Estimates, from a fitted model

# ML-estimated volume per atom [Å³]; ML-estimated bulk modulus [GPa]; ML-estimated highest optical mode frequency [cm⁻¹]; ML-estimated enthalpy of formation [eV/atom]; ML-estimated shear modulus G [GPa]
Sr2Mn(SeH)6: 19.49, 27.3, 1900, -0.8, 12.4
Ca4V2(Se2O7)3: 14.02, 47.0, 930, -1.9, 24.5
BiBr0.92Cl0.08S: 26.6, 27.0, 300, -0.58, 13.3
Zn2MgP2(H2O5)2 (No. 2): 9.64, 67, 2800, -2.1, 38.1
Pr3Ni11B4: 12.63, 153, 560, -0.43, 67
Hf6N5: 12.52, 248, 560, -1.8, 143
NaAsNO2F3: 14.40, 19.3, 1300, -1.7, 11.1
Rb3Eu3SnAs3O10: 18.48, 51, 720, -2.3, 24.7
H2.4C3Br0.6F: 12.33, 8.5, 3200, -0.27, 4.22
Li2AlIr: 13.39, 104, 490, -0.49, 47.3
RbFeAgF6: 15.66, 31.2, 580, -2.2, 11.7
K2Li2B10O17: 10.79, 35.4, 1600, -2.7, 29.4
ScSn12O5: 21.7, 56, 370, -0.9, 23.1
MgSm2RhO6: 11.78, 163, 670, -2.8, 66
Cl3CoEr3: 23.9, 47.1, 300, -1.6, 25.1
In2BiP2S7: 24.0, 27.2, 550, -0.48, 14.0
MoH8O4N2: 9.41, 18.8, 3000, -0.9, 10.4
ScRhF6: 13.20, 23.3, 630, -3.0, 28.0
Cr2SnB2O6F2: 11.71, 78, 1300, -2.5, 47.4
KNa3MoO5: 15.14, 40.7, 840, -2.1, 21.3
Sc2Hf3Sb4: 22.1, 98, 230, -0.8, 52
GdMn5: 15.81, 84, 290, -0.12, 54
Ag2GaLi: 15.77, 77, 310, -0.19, 25.4
Na2Si2Sb3: 28.1, 27.1, 400, -0.23, 13.8